Estimated by a model fitted to DFT

tetragonal Cu2HgGeS4(103) deposited on cubic GaAs(110)
functional: ML-r2SCAN+rVV10
work of separation per unit area: 0.7 J/m²

cubic Fe(111) deposited on trigonal TiS2(0001)
functional: ML-r2SCAN+rVV10
remark: this method failed a lab check: work of separation
work of separation per unit area: 1.86 J/m²

cubic YbIn(100) deposited on orthorhombic IrGe(011)
functional: ML-r2SCAN+rVV10
work of separation per unit area: 2.8 J/m²

cubic KCl(100) deposited on orthorhombic TlF3(010)
functional: ML-r2SCAN+rVV10
work of separation per unit area: 0.44 J/m²

tetragonal ThOS(001) deposited on cubic TbN(100)
functional: ML-r2SCAN+rVV10
work of separation per unit area: 0.59 J/m²

monoclinic La2SiO5(10-1) deposited on trigonal GaAsO4(01-12)
functional: ML-r2SCAN+rVV10
work of separation per unit area: 1.02 J/m²

trigonal SrSb2O6(11-20) deposited on orthorhombic BaSiO3(001)
functional: ML-r2SCAN+rVV10
work of separation per unit area: 1.39 J/m²

hexagonal NiAs(10-10) deposited on cubic PdCu3(110)
functional: ML-r2SCAN+rVV10
work of separation per unit area: 2.62 J/m²

cubic LaRu2(100) deposited on cubic PtSn2(111)
functional: ML-r2SCAN+rVV10
work of separation per unit area: 2.41 J/m²

P-3m1 Sb2Te(0001) on Pm-3m TiIr3(111)
functional: ML-r2SCAN+rVV10
work of separation per unit area: 2.07 J/m²

tetragonal Ta2B(001) deposited on cubic ScF3(100)
functional: ML-r2SCAN+rVV10
remark: this method failed a lab check: work of separation
work of separation per unit area: 1.03 J/m²

cubic ThN(100) deposited on tetragonal BiOF(001)
functional: ML-r2SCAN+rVV10
remark: this method failed a lab check: work of separation
work of separation per unit area: 1.8 J/m²

hexagonal SrIn2P2(0001) deposited on rhombohedral ZnPtF6(01-12)
functional: ML-r2SCAN+rVV10
work of separation per unit area: 1.23 J/m²

cubic TiTc(100) deposited on tetragonal Ba3TiS5(001)
functional: ML-r2SCAN+rVV10
remark: this method failed a lab check: work of separation
work of separation per unit area: 1.37 J/m²

P6/mmm YB2(10-11) on P6/mmm ScB2(10-11)
functional: ML-r2SCAN+rVV10
work of separation per unit area: 2.45 J/m²

cubic TbAs(100) deposited on cubic TiNiSn(110)
functional: ML-r2SCAN+rVV10
remark: this method failed a lab check: work of separation
work of separation per unit area: 1.93 J/m²